1. U<sub>3</sub>Cs<sub>7</sub>I<sub>4</sub>Br<sub>17</sub> (P-1): ML-r2SCAN+rVV10 electron band mass 14.3 mₑ
2. Rb2WCl2F4 (P-3m1): ML-r2SCAN+U electron band mass 21.3 mₑ
3. CsMoO2(PO4) (Fddd): ML-r2SCAN electron band mass 5.8 mₑ
4. Cu<sub>2</sub>Fe<sub>4</sub>Na<sub>3</sub>O<sub>3</sub>F<sub>15</sub> (Cmc2<sub>1</sub>): ML-r2SCAN+U electron band mass 9.8 mₑ
5. plutonium dioxide (Imm2): ML-r2SCAN+U electron band mass 6.8 mₑ
6. La2MgZnSiO6 (P3m1): ML-r2SCAN+U electron band mass 1.09 mₑ
7. MoPuYCs<sub>2</sub>Br<sub>12</sub> (P-31c): ML-r2SCAN+U+rVV10 electron band mass 32 mₑ
8. Pb<sub>2</sub>RbCsCl<sub>2</sub>F<sub>6</sub> (Imm2): ML-r2SCAN electron band mass 0.83 mₑ
9. H34C31O6 (C2): ML-HSE06 with spin-orbit coupling where it matters, over all directions electron band mass 10.3 mₑ
10. Na2Sc2CdI2Cl8 (P3m1): ML-r2SCAN+rVV10 electron band mass 3.9 mₑ
11. Mo<sub>2</sub>ZnO<sub>7</sub> (R-3): ML-HSE06 with spin-orbit coupling where it matters, over all directions electron band mass 4.7 mₑ
12. Rb2ZnBr4 (Pnma): ML-r2SCAN+rVV10 electron band mass 0.38 mₑ
13. Ag$_2$HgTiS$_4$ (C2): ML-r2SCAN electron band mass 1.07 mₑ
14. SrTi<sub>4</sub>SiSn<sub>3</sub>O<sub>17</sub> (P-1): ML-r2SCAN electron band mass 3.7 mₑ
15. VTiCl<sub>2</sub>O<sub>2</sub> (Pbca): ML-r2SCAN+U electron band mass 7.0 mₑ
16. Ca2LaNbO6 (R3): ML-r2SCAN electron band mass 4.7 mₑ